Estimates for ideal, clean interfaces

* Rh (111) grown on NaCl (100): ML-r2SCAN+rVV10 (remark: this method failed a lab check: work of separation) work of interfacial separation 0.5 J m-2
* β-W (100) grown on Nd$_2$O$_2$Se (0001): ML-r2SCAN+rVV10 (remark: this method failed a lab check: work of separation) work of interfacial separation 2.1 J m-2
* Tl (0001) grown on Ta$_5$B$_6$ (111): ML-r2SCAN+rVV10 work of interfacial separation 1.9 J m-2
* P-3m1 Ti2O(10-10) on I41/amd ScPO4(110): ML-r2SCAN+rVV10 (remark: this method failed a lab check: work of separation) work of interfacial separation 2 J m-2